Task: estimate the ML-r2SCAN result for Mg$_3$V$_9$Ga$_4$CoRh$_3$ (#84).
Answer: avg. Im ε$_{inter}$ for λ from 800 to 2500 nm 40.9

Q: What does ML-r2SCAN give for Sr$_3$Mg$_6$In$_5$ (#71)?
A: The avg. Im ε$_{inter}$ for λ from 800 to 2500 nm is 33.9.

Task: estimate the ML-r2SCAN result for LaAu$_2$Zn$_5$ (#71).
Answer: avg. Im ε$_{inter}$ for λ from 800 to 2500 nm 46.7

Task: estimate the ML-r2SCAN result for ZnGaSi (#186).
Answer: avg. Im ε$_{inter}$ for λ from 800 to 2500 nm 25.1